compound, symmetry, case, functional, remark, result
tetragonal AgMg2GaTe4, I-42m, "indium incorporated on the magnesium sublattice, under the most favorable growth conditions for the defect", ML-r²SCAN+rVV10 with HSE06 band edges, further charges may be stable, defect formation energy with EF halfway between the VBM and CBM 0.31 eV
tetragonal ordered Mg0.75Cd0.25Te, P-4m2, "thallium incorporated on the cadmium sublattice, under the most favorable growth conditions for the defect", ML-r²SCAN+rVV10 with HSE06 band edges, further charges may be stable, defect formation energy with EF halfway between the VBM and CBM 0.71 eV
Al2SbP, P-4m2, "interstitial Sb, in the growth that favours it most", ML-r²SCAN+rVV10 with HSE06 band edges, further charges may be stable, defect formation energy with EF halfway between the VBM and CBM 3.35 eV
MgSbS2, Pnma, "S on Sb's site, in the growth that favours it most", ML-r²SCAN+rVV10 with HSE06 band edges, further charges may be stable, defect formation energy with EF halfway between the VBM and CBM 1.74 eV
Y2O2Te, I4/mmm, "N on O's site, in the growth that favours it most", ML-r²SCAN with HSE06 band edges, further charges may be stable, defect formation energy with EF halfway between the VBM and CBM 0.09 eV
Na6(XeO6)(O2), P-1, "Xe on Na's site, in the growth that favours it most", ML-r²SCAN with HSE06 band edges, further charges may be stable, defect formation energy with EF halfway between the VBM and CBM 1.83 eV
orthorhombic HoCuS2, Pnma, "nitrogen incorporated on the sulfur sublattice, under the most favorable growth conditions for the defect", ML-r²SCAN with HSE06 band edges, further charges may be stable, defect formation energy with EF halfway between the VBM and CBM 1.78 eV
tetragonal Mg3Al2Si3As8, P-4, gallium incorporated on the silicon sublattice, "an ML model of the study of a defect (r²SCAN, against HSE06's band edges)", further charges may be stable, ΔEf of the defect at midgap under optimal growth conditions for its formation 0.20 eV
orthorhombic Ca3PtSb2, Pnma, magnesium in an interstitial position, "an ML model of the study of a defect (r²SCAN+rVV10, against HSE06's band edges)", further charges may be stable, ΔEf of the defect at midgap under optimal growth conditions for its formation 2.44 eV
tetragonal CdMoTeO6, P-42_1m, "antisite tellurium on the cadmium sublattice, under the most favorable growth conditions for the defect", ML-r²SCAN+rVV10 with HSE06 band edges, further charges may be stable, defect formation energy with EF halfway between the VBM and CBM 0.24 eV
orthorhombic Sr2Al2O5, Ima2, "silver incorporated on the aluminum sublattice, under the most favorable growth conditions for the defect", ML-r²SCAN with HSE06 band edges, further charges may be stable, defect formation energy with EF halfway between the VBM and CBM 0.19 eV
cubic ordered Na0.75Li0.25F, Pm-3m, "lithium interstitial, under the most favorable growth conditions for the defect", ML-r²SCAN with HSE06 band edges, further charges may be stable, defect formation energy with EF halfway between the VBM and CBM -1.19 eV